Estimates for ideal, clean interfaces

Task: estimate the ML-estimated r2SCAN+rVV10 result for R-3m RbNdSe<sub>2</sub>(0001) with a P6<sub>3</sub>/mmc La(0001) overlayer (remark: this method failed a lab check: work of separation).
Answer: work of separation 0.34 J m⁻²

Q: What does ML-estimated r2SCAN+rVV10 give for Ir(111)/V<sub>2</sub>C(111) (remark: this method has passed no lab check, and failed one on pairs that react)?
A: The work of separation is 4.73 J m⁻².